Estimates, from a fitted model

# ML-estimated elastic modulus [GPa]; ML-estimated Debye temperature Θ_D [kelvin]; ML-estimated atomic volume [Å³]
Ga₄H₁₂LaN: 28.4 270 12.9
Nb0.99Fe0.01N0.98 [Fm-3m]: 388 420 10.5
HfZrTaTiRuN5 [Fm-3m]: 346 480 11.0
ZrTiMoC3: 442 740 11.1
Fe2.91Mn0.09B: 246 530 10.0
HgPd₄Sm: 131 240 17.7
Ta₀.₇₄Mn₂.₂₆: 239 390 13.2
niobium subcarbide: 287 490 13.9
Cr₁.₃₄Ni₄.₆₆: 248 470 11.1
Ir₀.₁Ti₀.₉ [P6₃/mmc, no. 194]: 115 330 16.8
B₀.₁₀₈C₁.₆₉₂I₁.₁N₃: 14.9 170 20
Zr₀.₈Y₀.₂O₁.₉₂₆: 222 550 12.0
Si₀.₈₅Ge₀.₁₅O₂: 89 530 12.7
magnesium germanium phosphide: 87 400 22
InAg2: 66 200 18.5
Be₄C₄OZr: 311 850 8.6
Zr₂Se₀.₂C₂.₈₂₅: 292 600 12.8
FeMn₀.₁Pt₀.₉: 225 320 13.8
Ti₀.₇V₀.₃C: 476 900 10.0
Sr₀.₁CrP₀.₉O₃: 119 500 11.9
GeHfMg: 146 330 19.0
Ga₀.₆₁Ni₀.₄₄₆₂Ge₀.₀₁₃₈Co₀.₉₃: 180 370 11.7
As₆GaPt₃: 150 300 18.6
CNb₄S₄Ti: 176 400 15.8
Ti₂AlC₀.₃₅N₀.₆₅ [P6₃/mmc, no. 194]: 290 730 13.2
YFe₇.₂Al₄.₈: 196 480 13.8
Ni₀.₉₉Co₀.₀₁: 220 470 10.9
sodium plumbate: 101 350 12.9
Mn₂Al₀.₉Sn₀.₁B₂: 236 630 9.6
Ti₀.₈₇V₀.₁₃C: 465 910 10.3
CaPt: 84 230 21
BNiV: 372 700 9.8